Surrogate-model predictions

monoclinic HfO2 [P21/c], N on O's site next to a vacancy of Hf / ML-estimated HSE (remark: shallow levels aren't counted) / transition level ε(+3/+1) measured from the VBM: 1.93 eV
α-quartz SiO₂ [#154], V_O–Cd_Si complex / ML-predicted HSE (remark: shallow levels aren't counted) / transition level ε(+2/+1) measured from the VBM: 0.21 eV